Surrogate-model predictions

ML-r2SCAN+rVV10 predicts that the α-W (110)/C54 RuAl2 (001) interface (remark: this method failed a lab check: work of separation) has a work of interfacial separation of 4.38 J m⁻². ML-r2SCAN+rVV10 gives the Cu3Au-type VIr3 (100)/L12 ThRh3 (100) interface a work of interfacial separation of 6.08 J m⁻². ML-r2SCAN+rVV10 predicts that P4/mbm Hf3Si2(100) on Pm-3m NdZn(110) has a work of interfacial separation of 2.74 J m⁻². ML-r2SCAN+rVV10 predicts that the double perovskite Ca3WO6 (010)/monoclinic LaTaO4 (001) interface has a work of interfacial separation of 1.91 J m⁻².